| Crystal | Functional | Remark | Valence offset (film less substrate) [eV] |
|---|---|---|---|
| Pm-3m SrZrO3(110) on I4/mmm Cs2HgO2(001) | ML-r2SCAN+rVV10 with HSE06 band edges | - | -1.90 |
| BaO₂(001) on MgS(100) | ML-r2SCAN+rVV10 with HSE06 band edges | - | -0.66 |
| LiF(100) on LaCuOSe(100) | ML-r2SCAN+rVV10 with HSE06 band edges | - | -5.32 |
| YScO₃(001) on AlInAs₂(100) [zincblende (110)] | ML-r2SCAN+rVV10 with HSE06 band edges | - | -2.67 |
| AgAlO₂(101̄0) on TiO₂(101) (I4₁/amd) | ML-r2SCAN+rVV10 with HSE06 band edges | - | 1.63 |
| P4/nmm SnO(001) on Cmce LaOS(201) | ML-r2SCAN+rVV10 with HSE06 band edges | - | 0.68 |
| NaHoS₂(101̄4) on Cu₂ZnSnS₄(100) | ML-r2SCAN+rVV10 with HSE06 band edges | 4f levels left out | -0.03 |
| Gd₃NbO₇(111) on SiS₂(110), fit 2 | ML-r2SCAN+rVV10 with HSE06 band edges | 4f levels left out | 0.29 |
| HfS₂(0001) on ScVO₄(101) | ML-r2SCAN+rVV10 with HSE06 band edges | - | 0.17 |
| Fm-3m LiF(100) on Fd-3m ZnCr2O4(100) | ML-r2SCAN+rVV10 with HSE06 band edges | - | -2.27 |
| P-3m1 CaZn2P2(0001) on P63/mmc MoS2(0001) | ML-r2SCAN+rVV10 with HSE06 band edges | - | 0.90 |
| LiCoO₂(0001) on InVO₄(010), fit 2 | ML-r2SCAN+rVV10 with HSE06 band edges | - | 2.29 |
| tetragonal ZrO₂(100) on HgCdTe₂(100) [zincblende (110)] | ML-r2SCAN+rVV10 with HSE06 band edges | - | -3.03 |
| Xe(100) on trigonal GeO₂(101̄0) | ML-r2SCAN+rVV10 with HSE06 band edges | - | 1.79 |
| P-4m2 InGaSb2(100) [zincblende (110)] on R-3m Ba3Nb2O8(01-12), fit 2 | ML-r2SCAN+rVV10 with HSE06 band edges | - | 3.68 |
| KTaO₃(100) on ZnSe(110) | ML-r2SCAN+rVV10 with HSE06 band edges | - | -2.13 |
| Ag₂MoO₄(111) on LaYO₃(110) | ML-r2SCAN+rVV10 with HSE06 band edges | - | 0.09 |
| Nb₂O₅(100) on Bi₂Te₃(0001) | ML-r2SCAN+rVV10 with HSE06 band edges | - | -3.12 |
| InGaO₃(101̄0) on SrSb₂O₆(101̄1), fit 2 | ML-r2SCAN+rVV10 with HSE06 band edges | - | 1.01 |
| Tm₂O₂S(0001) on YF₃(111) | ML-r2SCAN+rVV10 with HSE06 band edges | 4f levels left out | 4.46 |
| As₂Se₃(010) on Ba₂ZrO₄(110) | ML-r2SCAN+rVV10 with HSE06 band edges | - | 1.17 |
| MgO(100) on orthorhombic BiVO₄(010) | ML-r2SCAN+rVV10 with HSE06 band edges | - | 0.94 |
| SiC₂N₄(100) on TiS₂(0001) | ML-r2SCAN+rVV10 with HSE06 band edges | - | -1.59 |
| NbRuSb(110) on CaIr₂P₂(101̄0) | ML-r2SCAN+rVV10 with HSE06 band edges | - | -0.37 |
| KCuO₂(110) on BaSnO₃(110) | ML-r2SCAN+rVV10 with HSE06 band edges | - | 0.58 |
| Fm-3m Na2O(111) on Pm-3m BaSnO3(100) | ML-r2SCAN+rVV10 with HSE06 band edges | - | 0.62 |
| AgCl(100) on SnSe(100) (Pnma) | ML-r2SCAN+rVV10 with HSE06 band edges | - | -0.85 |
| PrOI(001) on PrScO₃(100), fit 2 | ML-r2SCAN+rVV10 with HSE06 band edges | 4f levels left out | 0.01 |
| Ga₂AsP(112) [zincblende (110)] on InSiTe₃(0001) | ML-r2SCAN+rVV10 with HSE06 band edges | - | 0.19 |
| Ba₃As₂O₈(0001) on TlCl(100) | ML-r2SCAN+rVV10 with HSE06 band edges | - | -1.42 |
| TiP₂S₆(110) on Si(111), fit 2 | ML-r2SCAN+rVV10 with HSE06 band edges | - | -1.20 |
| CdTe(111)B on SnTe(111) | ML-r2SCAN+rVV10 with HSE06 band edges | - | -1.00 |